Surrogate-model predictions

When Ta(110)/Ta-terminated tungsten carbide-structured TaN(0001) is calculated with estimated r2SCAN+rVV10 (remark: this method has passed no lab check, and failed one on pairs that react), the work of separation is 5.65 J/m².